Surrogate-model predictions

According to ML-hybrid DFT (HSE06), Hf on the Si site next to B on the Si site (Hf_Si–B_Si) in α-quartz silica [P3_221] (remark: shallow levels aren't counted) has a (+/0) charge transition level above the VBM of 0.33 eV.

At the estimated hybrid DFT (HSE06) level, Be on the Hf site next to Ag on the Hf site (Be_Hf–Ag_Hf) in monoclinic hafnium oxide [P2_1/c] (remark: shallow levels aren't counted) shows a (+/0) charge transition level above the VBM of 0.53 eV.

According to surrogate hybrid DFT (HSE06), In on the Al site next to Ge on the Al site (In_Al–Ge_Al) in w-aluminum nitride (remark: shallow levels aren't counted) has a (+/−) charge transition level above the VBM of 4.68 eV.

At the ML-predicted hybrid DFT (HSE06) level, interstitial Cr next to interstitial N in diamond cubic Si [Fd-3m] (remark: shallow levels aren't counted) shows a (+/0) charge transition level above the VBM of 0.42 eV.